HfCoRh2 (P4/mmm) by ML-DFT-r2SCAN → spin polarisation of current -12 %
Cu7Ga6 (R-3m) by ML-DFT-r2SCAN → spin polarisation of current 19 %
CuCo3S8 (R-3) by ML-DFT-r2SCAN → spin polarisation of current 96 %
Co4Pt2Ir3 (C2/m) by ML-DFT-r2SCAN → spin polarisation of current 8 %